Rough figures, taken from calculations and perturbed at random

approximate HSE06 hybrid DFT predicts that the complex formed by P incorporated on the Si sublattice and C incorporated on the O sublattice (P_Si–C_O) in α-quartz O2Si has a transition level ε(+/0) measured down from the CBM of 4.6 eV. approximate HSE06 hybrid DFT gives W incorporated on the Zr sublattice (W_Zr) in monoclinic O2Zr in No. 14 a transition level ε(+/0) measured down from the CBM of 1.79 eV. approximate HSE06 hybrid DFT predicts that Se on As's site next to Sn on Ga's site in zinc-blende GaAs in F-43m has a transition level ε(2+/0) measured down from the CBM of 0.51 eV. approximate HSE06 hybrid DFT predicts that the complex formed by a N vacancy defect and O incorporated on the N sublattice (v_N–O_N) in wurtzite AlN in No. 186 has a transition level ε(2+/+) measured down from the CBM of 2.32 eV. approximate HSE06 hybrid DFT gives La on Hf's site next to Si on Hf's site in HfZrO4 in Pc (an ordered alloy) (remark: the host may rearrange around La_Hf–Si_Hf(+1); the host may rearrange around La_Hf–Si_Hf(+2)) a transition level ε(2+/+) measured down from the CBM of 5.82 eV. approximate HSE06 hybrid DFT gives Be on Ga's site next to C on O's site in beta-Ga2O3 in C2/m (remark: Be_Ga–C_O(+5) has rearranged away from the named sites; Be_Ga–C_O(+5) may not be converged) a transition level ε(5+/3+) measured down from the CBM of 1.49 eV. approximate HSE06 hybrid DFT predicts that the complex formed by an O vacancy defect and B incorporated on the Be sublattice (v_O–B_Be) in wurtzite BeO (remark: B_Be–v_O can rearrange into a lower defect) has a transition level ε(3+/+) measured down from the CBM of 5.86 eV. approximate HSE06 hybrid DFT predicts that the complex formed by P incorporated on the C sublattice and Cl incorporated on the C sublattice (P_C–Cl_C) in 4H-CSi (remark: Cl_C–P_C(+4) may not be converged) has a transition level ε(4+/3+) measured down from the CBM of 2.08 eV. approximate HSE06 hybrid DFT gives the complex formed by a Si antisite on the Hf site and La incorporated on the Hf sublattice (Si_Hf–La_Hf) in zircon-type HfO4Si a transition level ε(0/-) measured down from the CBM of 6.26 eV. approximate HSE06 hybrid DFT predicts that the complex formed by Sr incorporated on the Hf sublattice and N incorporated on the O sublattice (Sr_Hf–N_O) in orthorhombic HfO2 in No. 29 has a transition level ε(+/0) measured down from the CBM of 4.49 eV. approximate HSE06 hybrid DFT predicts that a selenium divacancy (v_Se–v_Se) in 2H-Se2W in No. 194 (remark: at or just beyond a band edge in HSE06) has a transition level ε(-/2-) measured down from the CBM of -0.1 eV. approximate HSE06 hybrid DFT predicts that the complex formed by C incorporated on the Si sublattice and C incorporated on the Si sublattice (C_Si–C_Si) in β-N4Si3 in No. 176 (remark: C_Si–C_Si(-4) may not be converged) has a transition level ε(2-/4-) measured down from the CBM of 1.47 eV. approximate HSE06 hybrid DFT gives P on Si's site next to P on Si's site in ZrSiO4 in I41/amd a transition level ε(2+/0) measured down from the CBM of 1.17 eV.